Neural-network predictions for known or invented materials (not first-principles results)

When monoclinic ZnV2O6 (001) on top of rhombohedral ZnPdF6 (01-12) is calculated with ML-r2SCAN+rVV10 with HSE06 band edges, the VBO (ZnV2O6 − ZnPdF6) is 1.99 eV.